Estimated by a model fitted to DFT

## α-aluminum(III) oxide, pair made of a vanadium interstitial defect and Cl incorporated on the O sublattice
ML-hybrid DFT (HSE06) results
complex binding energy (energy released on pairing) for EF = Ev + Eg/2: -0.36 eV

## hafnium zirconate [Pc], pair made of a Co interstitial defect and Ge incorporated on the Hf sublattice, alloy in an ordered configuration
surrogate hybrid DFT (HSE06) results
complex binding energy (energy released on pairing) for Ge_{Hf} (q = 0) + Co_{i} (q = +2) → (Ge_{Hf}-Co_{i}) (q = +2): 0.6 eV